Approximate values: calculated results with some random noise added.

Approximate LDA (Quantum ESPRESSO, on a learned potential's structure) puts the segregation energy per defect for the Ir Σ11(113) grain boundary with H at interstitial sites 1 and 2 at -0.58 eV.
Question: For Pt dissolved in Cu at 500 K, what is the segregation energy at the deepest site in approximate r²SCAN? Answer: -0.5 eV.
The table lists the approximate HSE segregation energy (from the interior of GaN) for substitutional Sc on the Al or Ga site at the Al0.25Ga0.75N/GaN(0001) heterointerface (2.85×10¹⁴ atoms/cm²) as -0.02 eV.
The approximate r²SCAN prediction for the vacancy formation energy of diffusion of copper-site vanadium via copper vacancies in Cu is about 0.72 eV.
The transition level above valence band (+2/+1) obtained with approximate r²SCAN for Li on Ga's site next to Sn on Ga's site in beta-Ga2O3 (C2/m) is about -0.16 eV.
Result for germanium on the silicon site complexed with aluminum on the silicon site in 4H-CSi, approximate r²SCAN level, transition level above valence band (0/-1): -0.4 eV.
Approximate r²SCAN | N migration by the vacancy mechanism in La2O3 (P-3m1, hexagonal, on O's site, paired with a vacancy of O, charge +1) | upper bound on the migration barrier (in all three dimensions) | 0.9 eV
With exchange and correlation described by approximate r²SCAN, the upper bound on the migration barrier (in all three dimensions) for diffusion of arsenic-site selenium via arsenic vacancies in tetragonal ordered In0.5Ga0.5As (#115, ordered zinc-blende, q = +2) (remark: The guest and the vacancy have formal charges of one sign, so they may repel, and be kept together only by the definition) is 2.96 eV.
Using approximate r²SCAN, we find that the binding energy (positive if they attract) (Ca_Al(0) + Ga_Al(0) → Ca_Al–Ga_Al(0)) for Ca on Al's site next to Ga on Al's site in wurtzite AlN (P63mc) is about -0.17 eV.
In approximate HSE, the binding energy (positive if they attract) (between neutral defects) associated with indium on the cadmium site complexed with silver on the cadmium site in CdTe (cadmium telluride) is 2.25 eV.
